According to ML-r²SCAN, Cl7Cs3Ru (P1) has a conduction-band effective mass of 16.5 m_0.
At the ML-r²SCAN level, the (010) face of Cu2PtRh (C2/m) shows a vacuum work function of 5.00 eV.
According to ML-r²SCAN, LiCa2YTe3Se (P-1) has an optical dielectric constant calculated with r2SCAN of 6.24.
According to ML-r²SCAN+rVV10, ErMg (100) covered by Au (100) (remark: this method failed a lab check) has an interface separation energy of 3.97 J/m2.
At the ML-r²SCAN+rVV10 with HSE06 band edges level, the GdTaO4 (001)/WSe2 (0001) heterojunction (remark: 4f levels left out) shows a valence band offset E_v(GdTaO4) − E_v(WSe2) of -3.24 eV.
At the ML-r²SCAN+rVV10 with HSE06 band edges level, the Cr_In defect in Ag2AlInSe4 (I-4) (remark: further charges may be stable) shows a (0/1+) level relative to the valence band maximum of 0.41 eV.
According to ML-r²SCAN+rVV10, RbCu2Sn2RuO10 (I-4) has a rigidity modulus of 41.1 GPa.
According to ML-r²SCAN, CaF2O6Te2 (P-3) has an optical dielectric constant calculated with r2SCAN of 2.86.